Estimates for ideal, clean interfaces

## ZrS(001)/B(01-12) junction
ML-estimated r2SCAN+rVV10 results
remark: this method failed a lab check: work of separation
work of separation: 1.6 J m⁻²

## TiAl(101)/Pd(111) junction
ML-estimated r2SCAN+rVV10 results
work of separation: 5.4 J m⁻²

## MgTa2O6(101)/AlF3(01-12) junction
ML-estimated r2SCAN+rVV10 results
work of separation: 1.2 J m⁻²

## Sr(10-11)/Rb2P3(111) junction
ML-estimated r2SCAN+rVV10 results
remark: this method failed a lab check: work of separation
work of separation: 0.8 J m⁻²